Lu7Zn3O2 in Cmmm by ML-r2SCAN+rVV10 -> shear modulus G 57 GPa
Ba3Sr3La4Ni2 in P-3m1 by ML-r2SCAN -> shear modulus G 8 GPa
magnesium hexafluorostannate in Fm-3m by ML-r2SCAN -> shear modulus G 43 GPa
Zn5Fe3Ni12Mo2Rh8 in P-6 by ML-r2SCAN -> shear modulus G 82 GPa
SiMoO4 in P42mc by ML-r2SCAN -> shear modulus G 150 GPa
CaSi3NiIr2Rh in I4mm by ML-r2SCAN -> shear modulus G 87 GPa
C9H18O5 in P21 by ML-r2SCAN+rVV10 -> shear modulus G 7 GPa
ZnSnSb2O8 in Cmcm by ML-r2SCAN+U -> shear modulus G 91 GPa
MgAl2Sb4Cl8 in P-3m1 by ML-r2SCAN+rVV10 -> shear modulus G 8 GPa
Ba4AgGa in P4/mmm by ML-r2SCAN+rVV10 -> shear modulus G 10 GPa
BiScO4 in I41md by ML-r2SCAN -> shear modulus G 73 GPa
V5Zn2CrCo2 in P4/mmm by ML-r2SCAN -> shear modulus G 75 GPa
LiZnGaHgSe4 in P23 by ML-r2SCAN+rVV10 -> shear modulus G 20 GPa
Na2Cd3S7 in P21/m by ML-r2SCAN+rVV10 -> shear modulus G 19 GPa
Y4Pt9Ca24 in C2/m by ML-r2SCAN -> shear modulus G 14 GPa
CaPrMnNbO6 in Pc by ML-r2SCAN+U -> shear modulus G 66 GPa
Li6PbGa in P4/mmm by ML-r2SCAN+rVV10 -> shear modulus G 20 GPa
PdAu2Zn3 in P4/mmm by ML-r2SCAN -> shear modulus G 28 GPa
Ba6Ca4Sn5Pd2Pt3 in P63/mmc by ML-r2SCAN+rVV10 -> shear modulus G 21 GPa
CaAgBiTe3 in P21/m by ML-r2SCAN+rVV10 -> shear modulus G 17 GPa
Ca5TeSe4 in I4/mmm by ML-r2SCAN -> shear modulus G 34 GPa
KAl2VN4 in I-42m by ML-r2SCAN -> shear modulus G 75 GPa
Sc4Ag2MgGa in R-3m by ML-r2SCAN -> shear modulus G 34 GPa
MgZn4Sn5 in P4/mmm by ML-r2SCAN -> shear modulus G 9 GPa
Sc5Mn2Al21F4 in Cmce by ML-r2SCAN -> shear modulus G 66 GPa
tristrontium magnesium disilicate in P-3m1 by ML-r2SCAN -> shear modulus G 66 GPa
Pd6Au3Sb in P21/m by ML-r2SCAN -> shear modulus G 35 GPa
Si12H22MgCl2N4S2 in P-1 by ML-r2SCAN+rVV10 -> shear modulus G 5 GPa
SnSO3 in Pnma by ML-r2SCAN -> shear modulus G 19 GPa
Ta4Nb2O6F9 in C2/c by ML-r2SCAN+rVV10 -> shear modulus G 53 GPa
LiBO2 in Pca21 by ML-r2SCAN+U -> shear modulus G 120 GPa
V4Pt5S6O8 in P4mm by ML-r2SCAN+rVV10 -> shear modulus G 43 GPa